Estimates, from a fitted model

# ML-estimated thermal conductivity [W m⁻¹ K⁻¹]; ML-estimated enthalpy of formation [eV/atom]
AgH: 3.47 0.19
Pt7Ni12Ho2: 31.4 -0.34
Ga5AgS8: 1.92 -0.85
Fe1.9Mg0.1SiO4: 2.96 -2.24
Tl3BiS3: 0.402 -0.38
AgAs2: 3.97 0.01
YbBa2Sb2: 0.94 -1.23
CsPdBr3: 0.70 -1.16
Ba0.17Sr0.83SnO3 (Pnma): 3.19 -2.60
Sc2Ca4Sr4Cl8O7: 1.98 -3.24
K2Eu3I11Cl4: 0.62 -1.46
CuCr0.3Sn1.7S4: 1.14 -0.53
Sn2TlCl5: 0.51 -1.13
BiMn3Ti3RbO11: 1.52 -2.58
FeP3: 17.7 -0.41
PrSeF: 2.62 -3.17
Cu3BiSe4: 4.34 -0.23
CoYbSb: 3.90 -0.69
MnBa2K6Ge2Se10: 0.67 -1.31
Al6S15Tm4: 1.90 -1.75
Zr1.12Ir0.98P0.27Sb0.63: 5.6 -1.09
Cs7Ag3Hg3Se8: 0.338 -0.89
Cs2Se: 0.78 -1.32
MnFCaBiS3: 1.01 -1.58
Al0.96B0.04N (P6_3mc): 32.7 -1.61
LaDy0.285Ga5.415C0.029: 16.7 -0.46
K3GaTe3: 0.81 -1.02
LiY0.61Lu0.39F4: 4.27 -4.05
Zr2Mg3S7: 1.93 -1.73
BiHf (Fm-3m): 11.3 -0.43
Mo3Sc2S12: 2.59 -0.93
Zr0.85Sm0.15O1.926: 1.98 -3.79